Formula & Space group & Functional & Imaginary part of the interband dielectric function at 2 eV \\
\hline
Pd$_{5}$S$_{3}$ & No. 69 & ML-r²SCAN & 15.6 \\
MgMoAl & No. 146 & ML-r²SCAN & 23.7 \\
Sr$_{5}$Cu$_{4}$Si$_{3}$Pd$_{12}$ & No. 99 & ML-r²SCAN & 14.8 \\
AlFe$_{2}$Co$_{3}$Cu & No. 166 & ML-r²SCAN & 19.8 \\
YAu7Zn5 & Imm2 & ML-r²SCAN & 15.1 \\
MnTiCo$_{2}$ & No. 123 & ML-r²SCAN & 24.2 \\
LaZn$_{3}$ & No. 62 & ML-r²SCAN & 24.8 \\
Sr$_{6}$AlSn & No. 25 & ML-r²SCAN & 11.2 \\
Sc$_{5}$S$_{6}$ & No. 163 & ML-r²SCAN & 1.48 \\
Mg5Rh6Sb & Cmmm & ML-r²SCAN & 17.1 \\
Pa$_{3}$Cu$_{4}$Sn$_{4}$ & No. 121 & ML-r²SCAN & 22.7 \\
Zr$_{4}$N$_{5}$ & No. 25 & ML-r²SCAN & 2.18 \\
CaZn$_{3}$Rh$_{4}$ & No. 166 & ML-r²SCAN & 15.3 \\
La$_{6}$Zn$_{2}$Ga & No. 71 & ML-r²SCAN & 20.8 \\
ScSrAu2Al2 & P-3m1 & ML-r²SCAN & 14.2 \\
Bi$_{2}$Sn$_{3}$S$_{6}$ & No. 160 & ML-r²SCAN+rVV10 & 13.5 \\